Estimates, from a fitted model

# ML-estimated formation enthalpy [eV/atom]; ML-estimated bulk modulus B [GPa]
MgCrSi = -0.23, 82
Li2Zr = 0.05, 33.9
WV2SrO9 = -2.54, 65
FeH6ClO7 = -0.82, 28.9
Ca5CrS8 = -1.83, 55
TeSn2 = -0.17, 37.4
LuAgCs2Cl6 = -2.18, 27.6
Zr0.95Ce0.05O0.91 = -2.91, 187